Estimates from a network trained on simulations for known or invented materials

According to ML-r²SCAN+rVV10, a rhombohedral Ni3Se2 (10-11)/tetragonal Pd4S (110) junction, coincidence cell 4 (remark: this method failed a lab check) has a work per unit area to separate the interface into two free surfaces of 2.2 J/m2.